Predictions of a model fitted to DFT for possibly hypothetical materials

glassy SiYTiTaOx (Si:Y:Ti:Ta = 67:22:7:4) / an ML model of a learned potential / specific mass 3.12 g/cm^3
ReSb24Si31Te8(10-11) surface (No. 160) / ML-r²SCAN+rVV10 / surface energy 0.61 J m⁻²
1L antimonene on a Mo(111) electrode / ML-r²SCAN+rVV10 with HSE06 band edges (remark: this method failed a lab check) / E_c − E_F at the interface 1.03 eV
AlxGa1−xN (x = 0.375)/In0.0625Al0.5625Ga0.375N interface (substrate: GaN(0001)) / ML-HSE06 with spin–orbit coupling (remark: this method failed a lab check) / conduction band offset (In0.0625Al0.5625Ga0.375N relative to Al0.375Ga0.625N) 0.02 eV